# Machine-learning estimates for real and hypothetical materials

ML-r2SCAN+rVV10 with HSE06 band edges run on cubic LiCl (100)/tetragonal SnO2 (110) heterojunction finished: VBM of LiCl relative to SnO2 = 0.46 eV
ML-r²SCAN run on Ga2AsPO8 [P3121] finished: static dielectric constant ε_0 = 6.18
ML-r²SCAN run on PtV/HfO2 gate stack (remark: a learned potential made the glass; this method failed a lab check) finished: effective work function = 4.22 eV
ML-HSE06 run on yttrium manganese sulfide Y3MnS6 [Cmc2_1] finished: predicted bandgap energy = 0.53 eV
ML-r2SCAN+rVV10 run on rhombohedral NaTmS2 (10-14)/α-Ge3N4 (10-10) junction (remark: this method failed a lab check) finished: work of separation = 1.30 J m-2
ML-DD-RSH-CAM run on Ca2(SmO3)F [Pnma], vacancy on the fluorine sublattice (remark: further charges may be stable; 4f levels left out) finished: (+/0) charge transition level above the VBM = 4.67 eV
ML-r²SCAN run on Zn-Ni-Pd-Pt compound Zn8Ni12PdPt3 [P3] finished: ΔH_f = -0.20 eV per atom
ML-r2SCAN+rVV10 run on non-crystalline Ta0.45S0.31Se0.24 (remark: a learned potential made the glass) finished: formation energy E_f = -0.80 eV per atom
an ML model of a learned potential run on non-crystalline Te0.58O0.19Ge0.15Sb0.08 finished: density = 5.18 g/cm³
ML-r2SCAN with hybrid band edges run on Ga0.7Si0.3O1.65 gate dielectric on GaN (remark: a learned potential made the glass; this method failed a lab check) finished: CBM of Ga0.7Si0.3O1.65 relative to GaN = 1.34 eV
ML-r²SCAN run on Ti3Pt5 in contact with BAs (110) finished: interfacial energy = 1.31 J m-2
an ML model of the study of a defect (r2SCAN+rVV10, against HSE06's band edges, with one trapped carrier's self-interaction removed) run on magnesium telluride [F-43m], lithium substitutional on magnesium (remark: further charges may be stable) finished: defect formation energy (DFE) with E_F at the center of the band gap, under defect-favoring growth conditions = 0.16 eV
ML-r2SCAN+rVV10 with HSE06 band edges run on Ta (110)/CuAlO2 (01−12) finished: n-type Schottky barrier height = 1.77 eV
ML-r2SCAN+U run on Li2CoGeO4 [R-3m] (remark: without LO-TO splitting) finished: highest-frequency Γ mode without LO–TO splitting = 686 1/cm
ML-r²SCAN run on Sn11OsO24 [Pmmm] (remark: without LO-TO splitting) finished: highest-frequency Γ mode without LO–TO splitting = 786 1/cm
ML-r²SCAN run on Li15Pr7In7Co14Pd4 [C2] finished: bare plasma frequency ω_pl = 1.77 eV